Machine-learning estimates, not calculations

{"formula": "orthorhombic AlGaN2 (100) [wurtzite (11-20)] deposited on tetragonal HfSiO4 (110)", "xc": "ML-predicted r2SCAN+rVV10", "work of separation [J/m2]": 1.39}
{"formula": "C2/m TaAs2(20-1) on R-3m RbLaO2(10-14)", "xc": "ML-predicted r2SCAN+rVV10", "remark": "this method failed a lab check: work of separation", "work of separation [J/m2]": 0.69}
{"formula": "hexagonal Zr2InN (10-10) deposited on cubic Ag2O (110)", "xc": "ML-predicted r2SCAN+rVV10", "remark": "this method failed a lab check: work of separation", "work of separation [J/m2]": 3.18}
{"formula": "cubic RhSi (100) deposited on orthorhombic SrSi6N8 (100)", "xc": "ML-predicted r2SCAN+rVV10", "remark": "this method failed a lab check: work of separation", "work of separation [J/m2]": 2.62}
{"formula": "TiO2 (112) [I41/amd] deposited on orthorhombic Ta3N5 (110)", "xc": "ML-predicted r2SCAN+rVV10", "work of separation [J/m2]": 1.09}
{"formula": "SiO2 (101) [I-42d] deposited on orthorhombic AlTaO4 (010)", "xc": "ML-predicted r2SCAN+rVV10", "work of separation [J/m2]": 2.56}
{"formula": "Fm-3m TiC(100) on Fd-3m HfMo2(100)", "xc": "ML-predicted r2SCAN+rVV10", "work of separation [J/m2]": 3.31}
{"formula": "tetragonal Nb5Ge3 (110) deposited on cubic TbHg (110)", "xc": "ML-predicted r2SCAN+rVV10", "work of separation [J/m2]": 2.87}